Machine-learning estimates, not calculations

* CoPt(001) (P4/mmm) covered by PrHg(110) (Pm-3m): ML-r2SCAN+rVV10 work of separation 3.56 J/m²
* O-terminated PtCoO2(0001)/Re(0001) interface: ML-r2SCAN+rVV10 (remark: this method has passed no lab check, and failed one on pairs that react) work of separation 3.8 J/m²
* Cmcm LaRh(010) on P4/nmm LaOCl(001): ML-r2SCAN+rVV10 (remark: this method failed a lab check: work of separation) work of separation 0.63 J/m²
* CuInO2(01-12) (R-3m) covered by NiSb(0001) (P63/mmc): ML-r2SCAN+rVV10 (remark: this method failed a lab check: work of separation) work of separation 1.86 J/m²
* SrO-terminated SrTiO3(001)/Mg(0001) interface: ML-r2SCAN+rVV10 (remark: this method failed a lab check: a work of adhesion's change between two substrates) work of separation 0.68 J/m²
* P63/mmc Ta4AlC3(0001) on Cmc21 Bi2SiO5(110): ML-r2SCAN+rVV10 (remark: this method failed a lab check: work of separation) work of separation 2.53 J/m²
* Nb-terminated NbB2(0001)/Ni(111) interface: ML-r2SCAN+rVV10 (remark: this method has passed no lab check, and failed one on pairs that react) work of separation 5.31 J/m²
* Fm-3m AcH2(110) on Fm-3m PbSe(110): ML-r2SCAN+rVV10 (remark: this method failed a lab check: work of separation) work of separation 1.29 J/m²